Learned estimates of DFT results.

Crystal, Symmetry, Method, Remark, Result
Y5TiZn6, "Cmmm, orthorhombic", ML-DFT-r2SCAN, -, stiffness matrix element C13 55 GPa
"germanium-antimony-selenium-sulfur glass (32 at.% Ge, 13 at.% Sb, 25 at.% Se and 30 at.% S)", -, ML-r²SCAN+rVV10, a learned potential made the glass, average bond length d_avg 2.429 Å
Ca4CuSnP2, "Amm2, orthorhombic", ML-DFT-r2SCAN, -, Drude plasma energy (maximum over directions) 3.44 eV
Re3N2, "R-3m, rhombohedral", ML-DFT-r2SCAN, -, lowest plasma frequency ωp 4.72 eV